Neural-network predictions (not first-principles results).

ML-HSE06 + SOC predicts that In0.0625Al0.875Ga0.0625As/In0.5Al0.4375Ga0.0625As on GaAs(001) (remark: this method failed a lab check) has a hole barrier from the first layer into the second of -0.37 eV.

ML-HSE06 + SOC gives In0.3125Al0.3125Ga0.375As/Cd0.1875Mg0.8125S0.125Se0.875 on GaAs0.4375Sb0.5625(110) (remark: this method failed a lab check) a hole barrier from the first layer into the second of 1.64 eV.

ML-HSE06 + SOC predicts that the InSb$_{0.375}$P$_{0.625}$–GaP heterointerface on a (001) In$_{0.875}$Al$_{0.125}$As substrate (remark: this method failed a lab check) has a hole barrier from the first layer into the second of 0.20 eV.

ML-HSE06 + SOC predicts that the Cd$_{0.5625}$Hg$_{0.4375}$S–Mg$_{0.8125}$Cd$_{0.1875}$S heterointerface on a (001) GaAs substrate (remark: this method failed a lab check) has a hole barrier from the first layer into the second of 1.04 eV.

ML-HSE06 + SOC gives the Cd$_{0.5}$Mg$_{0.5}$S$_{0.9375}$Se$_{0.0625}$–Ge$_{0.4375}$Si$_{0.5625}$ heterointerface on a (001) Ge substrate (remark: this method failed a lab check) a hole barrier from the first layer into the second of -1.95 eV.

ML-HSE06 + SOC gives Hg0.125Cd0.875S0.9375Se0.0625/In0.3125Al0.6875As on Al0.375Ga0.625Sb(001) (remark: this method failed a lab check) a hole barrier from the first layer into the second of -0.91 eV.

ML-HSE06 + SOC gives the In$_{0.9375}$Ga$_{0.0625}$As$_{0.75}$P$_{0.25}$–Al$_{0.0625}$In$_{0.9375}$As heterointerface on a (001) GaAs$_{0.25}$Sb$_{0.75}$ substrate (remark: this method failed a lab check) a hole barrier from the first layer into the second of -0.08 eV.

ML-HSE06 + SOC predicts that the Ga$_{0.5625}$In$_{0.4375}$As–Ga$_{0.75}$In$_{0.25}$As heterointerface on a (001) GaAs substrate (remark: this method failed a lab check) has a hole barrier from the first layer into the second of 0.06 eV.

ML-HSE06 + SOC gives the Al$_{0.75}$Ga$_{0.25}$As$_{0.1875}$P$_{0.5625}$Sb$_{0.25}$–Ge heterointerface on a (110) GaAs substrate (remark: this method failed a lab check) a hole barrier from the first layer into the second of -0.90 eV.

ML-HSE06 + SOC predicts that the MgSe$_{0.6875}$S$_{0.3125}$–In$_{0.8125}$Al$_{0.1875}$As$_{0.5}$P$_{0.5}$ heterointerface on a (001) InP substrate (remark: this method failed a lab check) has a hole barrier from the first layer into the second of -1.65 eV.

ML-HSE06 + SOC gives AlAs/In0.125Al0.875As on Si0.75Ge0.25(001) (remark: this method failed a lab check) a hole barrier from the first layer into the second of -0.13 eV.

ML-HSE06 + SOC predicts that the In$_{0.3125}$Ga$_{0.6875}$As$_{0.3125}$Sb$_{0.6875}$–Ga$_{0.875}$In$_{0.125}$As heterointerface on a (001) GaAs substrate (remark: this method failed a lab check) has a hole barrier from the first layer into the second of 0.93 eV.

ML-HSE06 + SOC predicts that the In$_{0.375}$Ga$_{0.625}$As$_{0.9375}$Sb$_{0.0625}$–GaSb heterointerface on a (001) InP substrate (remark: this method failed a lab check) has a hole barrier from the first layer into the second of -0.71 eV.

ML-HSE06 + SOC gives GaP/In0.5Al0.125Ga0.375P on InP(001) (remark: this method failed a lab check) a hole barrier from the first layer into the second of 0.29 eV.

ML-HSE06 + SOC gives the Ga$_{0.625}$Al$_{0.375}$As–GaSb$_{0.25}$As$_{0.75}$ heterointerface on a (001) GaAs substrate (remark: this method failed a lab check) a hole barrier from the first layer into the second of -0.61 eV.

ML-HSE06 + SOC predicts that GaAs0.0625P0.8125Sb0.125/AlAs on GaAs(001) (remark: this method failed a lab check) has a hole barrier from the first layer into the second of 0.54 eV.